Values estimated by a neural network for real and hypothetical materials (not first-principles results):

Task: estimate the ML-DFT (r2SCAN) result for Pb3Ti on amorphous Al2O3 (remark: a learned potential made the glass).
Answer: unrelaxed interfacial separation energy per unit area 0.43 J m⁻²